# A fitted model's guesses for known or invented materials (not calculations)

C3 Mg5 Ti3 (P4/mmm, no. 123)
functional: ML-r2SCAN
ΔEf: -0.39 eV per atom

ZrI2 (P21/m), O on I's site, in the growth that favours it most
functional: ML-r²SCAN+rVV10 with HSE06 band edges
remark: further charges may be stable
formation energy with the Fermi level at midgap: 1.27 eV

Sr (111)–Li-ended LiAlO2 (101) interface
functional: ML-r²SCAN+rVV10
remark: this method failed a lab check
ideal work of separation: 0.76 J/m2

Pd1 Pt2 Zr1(100) surface (Cmcm, no. 63)
functional: ML-r2SCAN
work function φ: 4.75 eV